Crystal, Symmetry, Method, ΔEf [eV atom⁻¹]
LaHf₂CoCN₃, P321, ML-r2SCAN, -1.3